Predictions of a model fitted to DFT for materials that may not exist (not simulated directly):

ML-HSE run on Na2Cr(SO4)2·4H2O (space group P21/c) finished: estimated E_gap = 4.26 eV
ML-HSE run on Ti9Ni2Te14 (space group P63/m) finished: estimated E_gap = 0.00 eV
ML-HSE run on Ba4InOsO8 (space group Cmmm, No. 65) finished: estimated E_gap = 2.68 eV
ML-HSE run on Ca2AlTaO6 (space group C2/m, No. 12) finished: estimated E_gap = 5.60 eV
ML-HSE run on HgBe3O4 (space group Immm) finished: estimated E_gap = 2.43 eV
ML-DD-r2SCANH with spin-orbit coupling run on MgZnGeO4 (space group Pnma, No. 62) finished: estimated E_gap = 6.19 eV
ML-HSE run on Ni14KP (space group P4/mmm, No. 123) finished: estimated E_gap = 0.00 eV
ML-HSE run on Mg6HfO8 (space group Fm-3m) finished: estimated E_gap = 6.34 eV
ML-HSE run on Fe2CrPuO8 (space group Cmmm, No. 65) finished: estimated E_gap = 1.33 eV
ML-HSE run on CsCrSe (space group P4/nmm, No. 129) finished: estimated E_gap = 0.73 eV
ML-GW (G0W0 from r2SCAN) run on BiInTeO6 (space group P312, No. 149) finished: estimated E_gap = 3.73 eV
ML-HSE06+D3 run on Cd4(As2S6)3 (space group C2/m) finished: estimated E_gap = 1.88 eV
ML-HSE run on LuBi3C3 (space group P63/mcm) finished: estimated E_gap = 0.00 eV
ML-HSE run on CaBe4Se5 (space group R3m) finished: estimated E_gap = 2.51 eV
ML-HSE run on SiB4CP4 (space group R3m, No. 160) finished: estimated E_gap = 1.54 eV
ML-HSE run on PbCrO(BO3) (space group Pnma, No. 62) finished: estimated E_gap = 3.54 eV